Estimated by a model fitted to DFT

Within ML-predicted HSE06, the Se_N-C_i pair in beta-Si3N4 is found to have a binding energy for E_F pinned at the conduction band's bottom of 0.11 eV.

Within surrogate HSE06, the nearest-neighbour pair of the Se vacancy and Be at a site normally held by W in bulk 2H-WSe2 is found to have a binding energy for Be_W(0) + v_Se(0) → Be_W–v_Se(0) of 1.48 eV.

The P_Si-Pd_C complex in 4H-SiC (P63mc) was studied in ML-estimated HSE06, where its pair binding energy (P_Si(+1) + Pd_C(+1) → P_Si–Pd_C(+2)) equals 0.1 eV.

Magnesium at a germanium site beside substitutional arsenic on the germanium sublattice in rutile GeO2 was studied in ML-predicted HSE06, where its binding energy (positive if they attract) (As_Ge(+1) + Mg_Ge(0) → As_Ge–Mg_Ge(+1)) equals 0.44 eV.

Ta in place of one Al atom next to a V_O vacancy in θ-Al2O3 was studied in surrogate HSE06, where its complex binding energy, Ta_Al(-1) + v_O(0) → Ta_Al–v_O(-1) equals 1.77 eV.

C on the O site paired with Y substituting for La in hexagonal La2O3 was studied in estimated HSE06, where its binding energy of the +6 complex equals 0.58 eV.

N on the O site beside Fe in place of one Si atom in sinoite (Si2N2O) was studied in surrogate HSE06, where its binding energy with the Fermi level at the conduction band's bottom equals -1.56 eV.

The W_Zr-H_i pair in monoclinic ZrO2 (P21/c) was studied in estimated HSE06, where its reaction energy gain for W_Zr(+2) + H_i(+1) → W_Zr–H_i(+3) equals -0.12 eV.